* C16H15NO2 (P1), (01-2) surface plane, from the bulk band edges: ML-HSE06 ionisation energy 5.94 eV
* Fm-3m GdSb(100) on P63mc AlN(0001)A, fit 2: ML-r2SCAN+rVV10 with HSE06 band edges (remark: this method failed a lab check; 4f levels left out) Ec − EF at the interface 2.46 eV
* Th2SiAs (R-3m), (10-14) surface plane: ML-r²SCAN WF 3.38 eV
* PdSb/InP(110) Schottky junction: ML-r2SCAN with HSE06 band edges (remark: this method failed a lab check) Ec − EF at the interface 0.42 eV
* V3Cr3Ge2 (R3m), neutral missing vanadium atom (Va_V), μ_V at the V-rich limit: ML-r²SCAN E_form 1.62 eV
* film of GdScO3(100) on SiS2(010): ML-r2SCAN+rVV10 (remark: this method failed a lab check) work of interfacial separation 0.34 J/m^2
* Ca12GeH6O16 (C2/c), (021) surface plane: ML-r2SCAN+rVV10 surface energy per unit area 0.89 J/m^2
* film of PtF4(100) on GdNbO4(110): ML-r2SCAN+rVV10 (remark: this method failed a lab check) work of interfacial separation 1.28 J/m^2